# Properties predicted by machine learning

Calculations on largely disordered Ta$_{3}$Ir on an a-ZrO$_{2}$ substrate with ML-DFT-r2SCAN (remark: a learned potential made the glass; this method failed a lab check) yield an effective work function of 3.84 eV.
With ML-DFT-r2SCAN, we obtain for Cu$_{3}$Lu on an a-ZrO$_{2}$ substrate (remark: a learned potential made the glass; this method failed a lab check) an effective work function of 3.69 eV.
With ML-DFT-r2SCAN, we obtain for crystalline TcW on an a-ZrO$_{2}$ substrate (remark: a learned potential made the glass; this method failed a lab check) an effective work function of 4.09 eV.
Calculations on PdNi on an a-HfO$_{2}$ substrate with ML-DFT-r2SCAN (remark: a learned potential made the glass; this method failed a lab check) yield an effective work function of 4.63 eV.